compound & functional & Gibbs energy of GB segregation [eV] \\
\hline
aluminum containing dissolved fluorine at 400 kelvin & ML-DFT (r2SCAN) & -0.79 \\
cobalt containing dissolved chlorine at 600 kelvin & ML-DFT (r2SCAN) & -1.24 \\
Al in W at 450 K & ML-DFT (r2SCAN) & -0.58 \\
copper containing dissolved nitrogen at 850 kelvin & ML-DFT (r2SCAN) & -0.57 \\
palladium containing dissolved cobalt at 400 kelvin & ML-DFT (r2SCAN) & -0.17 \\
silver containing dissolved sodium at 400 kelvin & ML-DFT (r2SCAN) & -0.30 \\
Ba in W at 500 K & ML-DFT (r2SCAN) & -3.08 \\
ruthenium containing dissolved potassium at 600 kelvin & ML-DFT (r2SCAN) & -1.73 \\
aluminum containing dissolved hafnium at 550 kelvin & ML-DFT (r2SCAN) & -0.33 \\
Sn in Mo at 550 K & ML-DFT (r2SCAN) & -0.93 \\
cobalt containing dissolved manganese at 900 kelvin & ML-DFT (r2SCAN) & -0.25 \\
gold containing dissolved mercury at 450 kelvin & ML-DFT (r2SCAN) & -0.27 \\